These calculated values have been blurred a little, so none is exact.

Result for zinc replacing aluminum next to silicon replacing aluminum in sapphire (aluminum(III) oxide), approximate r²SCAN level, ε(+/2+) − Ev: about -0.23 eV.
Approximate HSE | the nitrogen interstitial next to sulfur replacing carbon in 4H-carborundum (No. 186) | ε(-/+) − Ev | about 3.02 eV
With exchange and correlation described by approximate r²SCAN, the ε(2-/0) − Ev for the sodium interstitial next to nitrogen replacing oxygen in quartz (silicon(IV) oxide) (No. 154) (remark: the host may rearrange around N_O–Na_i(-2); some electrons of N_O–Na_i(-2) may be the host's own) is about 6.61 eV.
Method: approximate HSE; property: ε(2-/-) − Ev; structure: an indium-site vacancy next to sulfur replacing phosphorus in InP (indium monophosphide) (remark: S_P–v_In can rearrange into a lower defect); value: about 0.5 eV.
